ML estimates for known or invented materials (not simulated directly).

According to ML-r2SCAN meta-GGA, Au2Hf2O5 (P2/m) has a bulk modulus of 135 GPa.